# Surrogate-model predictions for materials that may not exist (not first-principles results)

When Hf4CoSi (space group I422) is calculated with ML-PBEsol, the phonon-limited resistivity at 300 K is 105 μΩ cm.
When a dilute Sn impurity in δ-Cr is calculated with ML-r2SCAN, the heat of solution from its element is 1.46 eV.
We ran ML-r2SCAN+rVV10 on Bi(0001) deposited on rutile-type IrO$_2$(110) (remark: this method failed a lab check) and found that its work of separation is 1.58 J/m².
When the (0001) surface of PrPdAl (space group P-62m) is calculated with ML-r2SCAN, the work function is 3.02 eV.
When the (122) surface of Fe5NiLa6 (space group P21/m) is calculated with ML-r2SCAN, the surface energy is 0.79 J/m2.
We ran ML-HSE06 on the NaAlH$_4$(011) surface (space group C222$_1$, No. 20) (from the bulk band edges) and found that its ionization energy is 7.09 eV.
When VN(100) deposited on RbPrSe$_2$(10$\bar{1}$4) is calculated with ML-r2SCAN+rVV10 with HSE06 band edges (remark: this method failed a lab check; 4f levels left out), the electron barrier is 0.82 eV.
When Ni(SO4)2 (space group C2/m) (at 300 K) is calculated with ML-r2SCAN+U, the isotopically pure lattice thermal conductivity is 4.2 W/(m K).
When Na$_3$CuNb$_4$O$_{12}$ (space group P$\bar{1}$, No. 2) is calculated with ML-HSE06, the predicted band gap is 2.41 eV.
When a neutral F vacancy in RbHBrF7 (space group P-1) (F-rich) is calculated with ML-r2SCAN, the formation energy is 2.11 eV.
When a neutral Co vacancy in Fe4Co3Sn (space group R-3m) (Co-rich) is calculated with ML-r2SCAN, the formation energy is 1.20 eV.
When MgCoCrS$_4$ (space group Imma, No. 74) is calculated with ML-r2SCAN, the mean electron effective mass is 0.77 m_e.
We ran ML-r2SCAN on LaC2 on SiGe(001) and found that its interface energy is -0.03 J/m².
We ran ML-r2SCAN+rVV10 on K$_{12}$Rb$_2$Pu$_3$Bi$_9$S$_{30}$ (space group P2/m, No. 10) and found that its mean electron effective mass is 17.7 m_e.
When Ca$_6$H$_{18}$I$_4$S$_2$Pb (space group P2$_1$/c, No. 14) is calculated with ML-r2SCAN+rVV10, the predicted band gap is 3.25 eV.
When F$_{\mathrm{O}}$ in TeO$_3$ (space group R$\bar{3}$c, No. 167) is calculated with ML-HSE06 (remark: further charges may be stable), the transition level above valence band (+1/0) is 2.92 eV.